Machine-learning estimates, not calculations

the C15 ScNi2(111)/rhombohedral RbNdO2(0001) interface was studied in ML-estimated r2SCAN+rVV10 (remark: this method failed a lab check: work of separation), where its work of separation equals 0.6 J/m².
the half-Heusler VFeSb(110)/tetragonal CuAlSe2(101) interface was studied in ML-estimated r2SCAN+rVV10, where its work of separation equals 1.28 J/m².
Within ML-estimated r2SCAN+rVV10, the hexagonal NbAu2(10-10)/hexagonal Sr(10-10) interface is found to have a work of separation of 2.66 J/m².
Within ML-estimated r2SCAN+rVV10, the B2 YAg(110)/monoclinic BaBiO3(111) interface (remark: this method failed a lab check: work of separation) is found to have a work of separation of 3.88 J/m².